Calculated results with some random noise added

Within approximate HSE06, the He interstitial in charge state 0 in MoS2 (bulk 2H) is found to have a diffusion barrier (within the (0 0 1) plane) of 0.65 eV.

S on O's site next to Zr on Hf's site in monoclinic HfO2 (P21/c) was studied in approximate HSE06 (remark: S_O–Zr_Hf(+6) has rearranged away from the named sites; S_O–Zr_Hf(+6) may not be converged), where its ε(+6/+4) − E_V equals 1.05 eV.

A complex of P at a Si site and the C vacancy in 4H-SiC (P63mc) was studied in approximate HSE06, where its pair binding energy (P_Si(+1) + v_C(-1) → P_Si–v_C(0)) equals 1.31 eV.

A missing fluorine atom beside the fluorine vacancy in fluorite CaF2 was studied in approximate HSE06, where its energy gain upon v_F(+1) + v_F(+1) → v_F–v_F(+2) equals -0.67 eV.

A nearest-neighbor pair of Sr replacing a Zr atom and Cl at an O site in monoclinic ZrO2 was studied in approximate HSE06 (remark: Cl_O–Sr_Zr(+1) has rearranged away from the named sites; the host may rearrange around Cl_O–Sr_Zr(+1)), where its +3/+1 thermodynamic level (from VBM) equals 0.61 eV.

One As atom in place of a host Te atom with substitutional As on the Te site as its nearest neighbour in zinc-blende CdTe was studied in approximate HSE06 (remark: the host may rearrange around As_Te(+1)), where its pair binding energy for a Fermi level at the valence band's top equals 0.59 eV.

Ge on Al's site next to La on Al's site in α-Al2O3 was studied in approximate HSE06, where its binding energy evaluated at mid-gap equals 0 eV.

One Ge atom in place of a host Ga atom with C on the O sublattice as its nearest neighbour in β-Ga2O3 was studied in approximate HSE06, where its binding energy (positive if they attract) (C_O(-1) + Ge_Ga(+1) → C_O–Ge_Ga(0)) equals 1.03 eV.